To the reader: each result here is what a machine-learned model estimates the named functional would give, not a calculation or measurement. Some random noise has been added.

Note on the complex formed by Na on a lattice site and Sn on a lattice site (Na_Ge–Sn_Ge) in germanium: complex binding energy for neutral defects (isolated defects minus complex) with ML-predicted HSE is 0.69 eV.
The short answer is that the ML-predicted HSE binding energy of the complex for neutral pair from neutral constituents (positive if bound) for Mo on Sn's site next to interstitial Li in alpha-SnO (P4/nmm) is 1.0 eV.
Q: What is the ML-predicted r2SCAN+rVV10 relaxed work of adhesion for copper(111) on baddeleyite-type hafnium oxide (-111) with 1.0e15 atoms/cm² of Mg trapped beneath the film (remark: this method failed a lab check: a work of adhesion's change between two substrates)? A: 1.5 J/m².
For a system consisting of Si-I containing the Nb interstitial attached to a vacancy with two Sn on neighbouring lattice sites, the ML-predicted HSE neutral-interstitial binding energy is 2.04 eV.
The value we adopt for the ML-predicted HSE binding energy (positive if they attract) (between neutral defects) of a F–Al defect pair (FO–AlSi) in zircon-type HfSiO4 is 6.1 eV.
We consider an overlayer of bismuth(0001) on Ti-terminated titanium diboride (0001) with 9.5 S atoms per square nanometre at the buried interface (remark: not checked against measurements), for which the ML-predicted r²SCAN relaxed separation work is 0.16 J/m².
ML-predicted r²SCAN | the osmium(0001)/C-terminated tungsten carbide (0001) junction incorporating an amount of Mn equivalent to 1/2 ML (remark: not checked against measurements) | interfacial work of separation (both surfaces relaxed, impurity retained by the one that binds it more strongly) | 3.2 J/m²
With exchange and correlation described by ML-predicted HSE, the pair binding energy (neutral pair from neutral constituents, > 0 is attractive) for the Be_Ga–Fe_i center in cubic gallium(III) arsenide is 2.05 eV.
Next is the Nb_{i}-Cl_{Si} associate in Si-I, where ML-predicted HSE puts the E_b (neutral defects, positive if bound) at 2.02 eV.
For an overlayer of tungsten(110) on dititanium nitride (111) with B at 13.5 atoms per nm² at the buried interface (remark: not checked against measurements), ML-predicted r²SCAN gives the work of adhesion (energy per area to part the interface into relaxed surfaces, leaving the impurity where the energy is lower) as about 3.18 J/m².
With exchange and correlation described by ML-predicted HSE, the pairing energy for neutral defects (energy cost of separating the pair) for Cr$_\text{Zn}$-V$_\text{Zn}$ in zinc-blende ZnS is 3.6 eV.
For reference, the ML-predicted HSE binding energy (positive if they attract) (between neutral defects) for a defect pair of substitutional H and a Zn interstitial defect in diamond-cubic Ge (Fd-3m, #227) is about 3.6 eV.
Within the ML-predicted r2SCAN+rVV10 approximation, the film-substrate work of separation (including relaxation, with the impurity remaining on the surface where it is more stable) for AgMg(110) bonded to bixbyite-type indium oxide (110) with 9.0 atoms of B per square nanometre in between (remark: this method failed a lab check: a work of adhesion's change between two substrates) takes the value 1.28 J/m².
The binding energy E_b for neutral pair from neutral constituents (energy cost of separating the pair) obtained with ML-predicted HSE for the Hf-P pair (Hf_i–P_Si) in Si-I is 0.5 eV.
ML-predicted r²SCAN predicts the separation energy per unit area (after relaxation, impurity kept on the side that minimizes the energy) for the tantalum(110)/aluminum nitride (11-20) interface with C impurities at 3.1e14 cm⁻² (remark: not checked against measurements) to be about 2.07 J/m².
As for the Pd interstitial sitting between the a-TiO2 film and the germanium(100) surface (remark: an idealized interface; a learned potential made the glass), the segregation energy (minimum dopant energy over interface sites minus its energy within the semiconductor) with ML-predicted r²SCAN comes out at -0.83 eV.
